Estimates, from a fitted model

# ML-estimated mean atomic volume [Å³]; ML-estimated thermal conductivity κ [W/(m K)]; ML-estimated melting temperature T_m [K]; ML-estimated enthalpy of formation from the elements [eV/atom]
Ce₄N₂OTe₂ | 23, 2.1, 1986, -2.2
Cs₂Sr(MoO₄)₂ | 19.6, 1.3, 1335, -2.4
Li₃CuSbSe₄ | 22, 0.9, 872, -0.80
KLi₂MoF₆ | 13.3, 1.9, 1028, -3.0
LiGeO6 (R-3) | 11.7, 3.6, 696, -1.0
K₄CdBr₆ | 33, 0.64, 814, -1.8
NdB₂ClO₄ | 13.1, 3.6, 1444, -3.0
KYbGe2O6 | 14.1, 4.1, 1716, -2.5
Y4Hg3Te20H14I6 (P-1) | 27, 0.68, 679, -0.41
Na₅K₃O | 41, 50, 483, -0.40
Ge₈Li₈Cu₃Na₂O₁₆ | 12.8, 2.6, 1073, -1.7
PrMn₂Sn₂ (I4/mmm, #139) | 22, 4.4, 1440, -0.43
Na₄Zn₂Cr₂O₇F₆ | 13.0, 1.8, 847, -2.2
Lu5Fe19B6 | 12.4, 12, 1700, -0.28
SrMn₂Co₃Ge₃O₁₂ | 12.4, 2.3, 1539, -2.0
As2Cl5F4 | 23, 1.1, 239, -1.3